| crystal | space group | functional | lowest plasmon energy [eV] |
|---|---|---|---|
| intermetallic LaScGa2Cu2 | P-3m1 | ML-r2SCAN | 13.4 |
| intermetallic LaMgPtAl | Amm2 | ML-r2SCAN | 12.8 |
| CaCRuP2 | I-4m2 | ML-r2SCAN | 18.4 |
| Sc10MnIrSe4S4 | Pmmm | ML-r2SCAN+rVV10 | 18.0 |
| Ca3Zn3Al8 | Immm | ML-r2SCAN | 13.2 |
| Y6Ca5Ag | Cmmm | ML-r2SCAN | 10.0 |
| Sc2Cr3Co | R-3m | ML-r2SCAN | 10.4 |
| Y12Ni6Te (yttrium nickel telluride) | Im-3 | ML-r2SCAN | 12.8 |
| intermetallic Ba8InGa4Pd3 | P4/mmm | ML-r2SCAN | 8.9 |
| Bi6BS5 | C2/m | ML-r2SCAN | 15.4 |
| CaCu2InSn | P4/nmm | ML-r2SCAN | 12.3 |
| intermetallic AuAlSn | P4/nmm | ML-r2SCAN | 13.7 |